Machine-learning estimates for real and hypothetical materials (not simulated directly).

ML-r²SCAN gives CaTa6Co6Ag10Au [Pmm2] a reflectivity at the dip of 51.6 %.
ML-r²SCAN gives Y5Mn2Bi [I4/mcm] a reflectivity at the dip of 39.8 %.
ML-r²SCAN predicts that Sr3Zn2Sn [Cmmm] has a reflectivity at the dip of 53.7 %.
ML-r²SCAN predicts that FeNi2Pt2 [I4mm] has a reflectivity at the dip of 62.6 %.
ML-r2SCAN+rVV10 predicts that Sr3ZnGa [Cmcm] has a reflectivity at the dip of 50.4 %.
ML-r²SCAN gives CrNiAl [Cmmm] a reflectivity at the dip of 47.1 %.
ML-r²SCAN gives ZrIrGa2 [Cmcm] a reflectivity at the dip of 45.2 %.
ML-r²SCAN predicts that Sr2CuTe2F2 [Pm] has a reflectivity at the dip of 8.1 %.